Provenance: each value below was estimated by a machine-learned model emulating the named method, and none was calculated or measured. Some random noise has been added.

Here the defect-pair binding energy (all species neutral, positive for attraction) for the 1NN complex of the Co interstitial with the B_i defect in Al2O3 (C2/m) is given by ML-HSE06 as 2.7 eV.
The value we adopt for the ML-HSE06 pair binding energy of a complex of O occupying one As site and an interstitial vanadium atom at nearest-neighbour separation in InGaAs2 (remark: all defects neutral) is 1.6 eV.
Applied to one Ag atom in place of a host Al atom in the first coordination shell of substitutional Sc on the Al site in AlAs, ML-HSE06 gives the binding energy (neutral pair relative to its separate neutral parts, positive if bound) as 0.5 eV.
The ML-HSE06 binding energy (energy released when two neutral defects form a neutral pair) for Al substituting for W next to a single Co adatom in monolayer WSe2 is 3.0 eV.
As for the B adatom immediately neighbouring F on the Mo sublattice in monolayer MoTe2, the neutral binding energy (referenced to the two isolated neutral defects, positive if pairing is favoured) with ML-HSE06 comes out at about 2.3 eV.
Note on the nearest-neighbour configuration of Cu substituting for Zn and one Zr atom in an interstitial position in wurtzite ZnO (remark: all defects neutral): defect-pair binding energy with ML-HSE06 is about 3.30 eV.
The table lists the ML-HSE06 neutral binding energy (referenced to the two isolated neutral defects, positive if pairing is favoured) for an extra Au atom between lattice sites paired with an extra C atom between lattice sites at nearest-neighbour distance in ZrSiO4 as about 1.6 eV.
Next is a vacancy on the S sublattice directly beside Mg on the Zn sublattice in ZnS, where ML-HSE06 puts the neutral-state binding energy at about 1.05 eV.
In this work, the defect-pair binding energy (all species neutral, positive for attraction) for an interstitial Zn atom directly beside Br substituting for S in bulk 2H-WS2 at the ML-HSE06 level is 0.5 eV.
What does ML-HSE06 give for the pairwise binding energy of the Ag_In substitutional defect as a nearest neighbour of the Ti_In substitutional defect in zinc-blende InP (remark: all defects neutral)? 1.2 eV.
Here the binding energy (drop in energy from two distant neutral defects to one neutral pair) for the first-neighbour pair formed by a single Cl atom replacing O and the Cd_Sn substitutional defect in rutile SnO2 is given by ML-HSE06 as about 3.7 eV.
System: Nb at an interstitial site in the first coordination shell of the Nb-on-Y substitution in bixbyite Y2O3; functional: ML-HSE06; binding energy (energy released when two neutral defects form a neutral pair): 1.3 eV.
